Surrogate-model predictions:

At the ML-r2SCAN level, a ReSi/BAs(001) stack shows an interfacial energy of 1.5 J m⁻².
At the ML-r2SCAN level, a VIr3/AlSb(001) stack shows an interfacial energy of 0.5 J m⁻².
According to ML-r2SCAN, a VNi3/ZnO(10-10) stack has an interfacial energy of 1.4 J m⁻².
According to ML-r2SCAN, a LaPt2/GaN(0001) stack has an interfacial energy of 1.2 J m⁻².
According to ML-r2SCAN, VP on ZnO(10-10) has an interfacial energy of 1.1 J m⁻².
At the ML-r2SCAN level, a PdBi2/Si(111) stack shows an interfacial energy of 0.4 J m⁻².
According to ML-r2SCAN, a MgCu2/Si(001) stack, with segregated Sn has an interfacial energy of 0.8 J m⁻².
According to ML-r2SCAN, a TiGa3/O-terminated diamond(111) stack has an interfacial energy of -5.0 J m⁻².